A (201) slab of iron palladium in P4/mmm was studied in ML-r²SCAN, where its work function φ equals 4.40 eV.